A fitted model's guesses for possibly hypothetical materials (not calculations)

formula  symmetry  theory  remark  result
film of amorphous Ta0.6Mg0.4O1.9 on Si3Ge  -  ML-r²SCAN with hybrid band edges  a learned potential made the glass; this method failed a lab check  CBO (Ta0.6Mg0.4O1.9 relative to Si3Ge) 1.35 eV
Mg3Ge3Sb2As4  P21, no. 4  ML-r2SCAN  -  estimated band gap 0.96 eV
IrCo4FeSe11  Pca21, no. 29  ML-r²SCAN+rVV10  -  ΔE_f -0.35 eV/atom
Al2Fr2Sb2O7(0001)  P-3m1, no. 164  ML-r2SCAN  -  E_surf 0.26 J/m2